tetragonal Cr5SiB2 (I4/mcm), (102) slab | an ML model of the study of adsorption in HSE06+D4 (starting from r²SCAN's structures) | adsorption energy of HCOO by HSE06+D4 -2.88 eV
Mg(0001) on Y2O3(110) (bixbyite structure) | ML-r²SCAN+rVV10 (remark: this method failed a lab check) | work of separation 0.89 J/m²
La6Zn2TeO3 (R-3m), (10-14) surface | ML-DFT (r2SCAN) | surface energy 0.71 J/m²
KInSnP2 (R3m) | ML-DFT (r2SCAN) | static dielectric constant 12.8